Neural-network predictions for possibly hypothetical materials.

orthorhombic B1 Fe2 Rh1 (Pmmm) | ML-DFT (r2SCAN) | dip position in the reflection spectrum 448 nm